Estimated by a model fitted to DFT

Pm-3m ScPt(111) on Fm-3m Au(110); surrogate r2SCAN+rVV10; work of separation 3.49 J/m2
Pd(001) on BaO(001) (rock salt structure); surrogate r2SCAN+rVV10 (remark: this method failed a lab check: a work of adhesion's change between two substrates); work of separation 1.23 J/m2
MgO(001) (rock salt type)/Al3Sc(111) interface; surrogate r2SCAN+rVV10 (remark: this method failed a lab check: a work of adhesion's change between two substrates); work of separation 0.67 J/m2
P-6m2 MoP(0001) on P-3m1 SnSe2(0001); surrogate r2SCAN+rVV10 (remark: this method failed a lab check: work of separation); work of separation 3.52 J/m2